Values estimated by a neural network.

crystal; symmetry; case; theory; result
MnN (manganese mononitride); R3m; (11-20)-oriented surface; an ML model of the study of adsorption in HSE06 (starting from r2SCAN's structures); H adsorption energy (HSE06) -0.91 eV
FeMo3; C2/m; (111) surface; ML-r²SCAN; ΔE_F* (r2SCAN) -1.76 eV
Sr-La-Pt-Au compound SrLaPtAu; Amm2; (031)-oriented surface; ML-RPBE; Ead of H using RPBE -0.35 eV
V-W compound VW; Cmmm; (001)-oriented surface; ML-RPBE; Ead of C using RPBE 0.68 eV
ScRh3Ge (scandium rhodium germanide); Pm-3m; (100)-oriented surface; ML-BEEF-vdW, on RPBE's structures; ΔE_CO* (BEEF-vdW) -2.11 eV
ScIn31O48; R3; (11-23) surface; ML-r²SCAN; ΔE_H* (r2SCAN) -1.05 eV
Sc-Fe-Co compound ScFeCo2; R-3m; (0001)-oriented surface; ML-RPBE; Ead of O using RPBE -1.53 eV
KGaAs2O7(1-10) surface; P-1; -; an ML model of the study of adsorption in HSE06+D4 (starting from r2SCAN's structures); adsorption energy E_ads of NH3 calculated using HSE06 with the D4 dispersion correction -1.38 eV
Ge3ZrO(010) surface; C2/m; -; ML-RPBE; Ead of N using RPBE 0.04 eV
MnCr2Se4; C2/m; (310) surface; an ML model of the study of adsorption in HSE06 (starting from r2SCAN's structures); CO adsorption energy (HSE06) -0.67 eV
Ag-Cd compound AgCd3; P-6m2; (0001)-oriented surface; ML-r²SCAN; ΔE_S* (r2SCAN) -0.49 eV
Ni-Zr-Ga compound Ni2ZrGa; P63/mmc; (0001)-oriented surface; an ML model of the study of adsorption in HSE06+D4 (starting from r2SCAN's structures); adsorption energy of oxygen from HSE06 with the D4 dispersion correction -2.41 eV
ZrFe8Si2Ge; P4/mmm; (001) surface; an ML model of the study of adsorption in HSE06 (starting from r2SCAN's structures); CO adsorption energy (HSE06) -1.83 eV
CrV3S6 (chromium vanadium sulfide); Imm2; (110)-oriented surface; ML-RPBE; Ead of H using RPBE 0.20 eV
YS2Cu3(114) surface; I4/mmm; -; an ML model of the study of adsorption in HSE06 (starting from r2SCAN's structures); OH adsorption energy (HSE06) -0.40 eV
Ca-Ag-Au compound Ca2AgAu; P21/m; (001)-oriented surface; ML-r²SCAN; ΔE_H* (r2SCAN) -0.35 eV
ordered Ti3Ga0.5Al0.5(21-30) surface; P-6m2; -; ML-RPBE; Ead of O using RPBE -3.15 eV
Mn5AlVRh6Au(123) surface; Immm; -; an ML model of the study of adsorption in HSE06 (starting from r2SCAN's structures); OH adsorption energy (HSE06) -1.01 eV
KMo3N4; P-3m1; (10-12) surface; an ML model of the study of adsorption in HSE06+D4 (starting from r2SCAN's structures); adsorption energy E_ads of CO calculated using HSE06 with the D4 dispersion correction -1.98 eV
Pd2Ge3O10(100) surface; Cmmm; -; ML-r²SCAN; r²SCAN adsorption energy of CH3 -0.66 eV
Ti-Mo compound Ti3Mo; Fm-3m; (110)-oriented surface; ML-RPBE; Ead of O using RPBE -2.71 eV
Ca-Ag-Sn compound CaAg3Sn3; R-3; (10-10)-oriented surface; ML-RPBE; Ead of H using RPBE 0.16 eV
Y-Ga-Al compound Y2Ga2Al3; C2/m; (010)-oriented surface; an ML model of the study of adsorption in HSE06 (starting from r2SCAN's structures); OH adsorption energy (HSE06) -1.81 eV
La-Pd-Cu-In compound LaPd4CuIn2; R-3m; (0001)-oriented surface; ML-RPBE; Ead of O using RPBE -1.66 eV